Predictions of a model fitted to DFT for known or invented materials:

ML-HSE06 predicts that SrGa₁₀SiGeO₂₀ [No. 143] has an estimated band gap of 4.65 eV. ML-r²SCAN+rVV10 predicts that MgSiO3 [R-3] has a mean lattice thermal conductivity with one isotope of each element at 300 K by the Boltzmann equation in r2SCAN of 28.3 W/(m K). ML-r2SCAN predicts that TiIn₂Al₂ [No. 71] has a formation energy of -0.10 eV per atom. ML-r2SCAN predicts that CaHfTeO₆(101̄) [No. 14] has a surface energy of 1.18 J/m².